Surrogate-model predictions

monoclinic HfO2, iron-barium pair (Fe_i–Ba_Hf) by ML-predicted HSE06 hybrid DFT → binding energy of the complex (Ba_Hf^{×} + Fe_i^{••••} → (Ba_Hf-Fe_i)^{••••}, isolated defects minus complex) 0.33 eV
low quartz (SiO2), zinc-carbon pair (Zn_Si–C_O) by surrogate HSE06 hybrid DFT → binding energy of the complex (C_O^{••} + Zn_Si^{×} → (C_O-Zn_Si)^{••}, isolated defects minus complex) 7.49 eV
wurtzite GaN (space group P6_3mc), titanium-boron pair (Ti_Ga–B_Ga) by estimated HSE06 hybrid DFT → binding energy of the complex (B_Ga^{×} + Ti_Ga^{•} → (B_Ga-Ti_Ga)^{•}, isolated defects minus complex) 0.09 eV